Al alloyed with Cl (T = 500 K) | ML-r²SCAN | intergranular segregation free energy -1.42 eV
Ti in Pt at 650 K | ML-r²SCAN | intergranular segregation free energy 0.02 eV
Ta alloyed with In (T = 600 K) | ML-r²SCAN | intergranular segregation free energy -0.36 eV
Ir alloyed with Tc (T = 900 K) | ML-r²SCAN | intergranular segregation free energy -0.06 eV
Hg in Cu at 400 K | ML-r²SCAN | intergranular segregation free energy -0.55 eV
Ru alloyed with H (T = 500 K) | ML-r²SCAN | intergranular segregation free energy -0.51 eV
Pt alloyed with Sc (T = 850 K) | ML-r²SCAN | intergranular segregation free energy -0.11 eV
Ta alloyed with V (T = 600 K) | ML-r²SCAN | intergranular segregation free energy -0.36 eV
Mo alloyed with Nb (T = 650 K) | ML-r²SCAN | intergranular segregation free energy -0.12 eV
Co alloyed with Br (T = 650 K) | ML-r²SCAN | intergranular segregation free energy -1.21 eV
In in Mo at 900 K | ML-r²SCAN | intergranular segregation free energy -0.89 eV
C in Ru at 700 K | ML-r²SCAN | intergranular segregation free energy -1.06 eV
Ta alloyed with Zn (T = 550 K) | ML-r²SCAN | intergranular segregation free energy -0.81 eV
Ti alloyed with Zr (T = 500 K) | ML-r²SCAN | intergranular segregation free energy -0.17 eV
Cu alloyed with Ga (T = 850 K) | ML-r²SCAN | intergranular segregation free energy -0.22 eV
Mo alloyed with La (T = 450 K) | ML-r²SCAN | intergranular segregation free energy -2.15 eV
Zr in Ir at 600 K | ML-r²SCAN | intergranular segregation free energy -0.77 eV
Au in Ta at 600 K | ML-r²SCAN | intergranular segregation free energy -0.55 eV
Ni alloyed with Ca (T = 800 K) | ML-r²SCAN | intergranular segregation free energy -1.59 eV
Ni alloyed with Tc (T = 600 K) | ML-r²SCAN | intergranular segregation free energy -0.22 eV
Cu alloyed with N (T = 400 K) | ML-r²SCAN | intergranular segregation free energy -0.68 eV
Ir alloyed with O (T = 750 K) | ML-r²SCAN | intergranular segregation free energy -1.36 eV
Li in Cu at 400 K | ML-r²SCAN | intergranular segregation free energy -0.28 eV
Al alloyed with Sc (T = 700 K) | ML-r²SCAN | intergranular segregation free energy -0.37 eV